Estimates, from a fitted model

Columns: ML-estimated bandgap [eV]; ML-estimated room-temperature thermal conductivity [W/(m K)]; ML-estimated volume per atom [Å³]; ML-estimated Debye temperature [K]
RbFe2S2.85O0.15 | 0.78, 2.30, 23.4, 227
Sr0.43Eu0.57HfO3 | 2.6, 2.81, 13.70, 436
Sb2SO6 | 4.4, 2.28, 14.81, 245
FeHS2 | 1.3, 7.1, 17.12, 281
Na2Sc2Ga2Te5S2 | 1.3, 0.90, 27.6, 191
GaBi0.1Sb0.9 (F-43m) | 0.44, 8.5, 28.8, 257
Hg3Se0.03S1.97I2 | 2.2, 0.327, 30.6, 107
Mo0.98Nb0.02S2 | 1.8, 72, 17.66, 309
Ca0.01Ba0.99Bi2O6 | 2.6, 3.53, 17.10, 257
Sr2.7Eu0.3S4 | 1.7, 1.30, 26.0, 270
Sr3Cr2S0.25Cl2O4.75 | 2.4, 2.43, 15.70, 375
H2In2Br6 | 3.3, 0.73, 28.1, 124
Cs2Dy2Ta4Fe2O17 | 2.5, 1.83, 13.89, 371
LiAs(HCl2)2 | 4.1, 0.96, 19.78, 198
Yb2Se2.76O0.24 | 1.4, 1.17, 24.0, 205
Rb2TcCl6 | 2.2, 0.87, 27.6, 168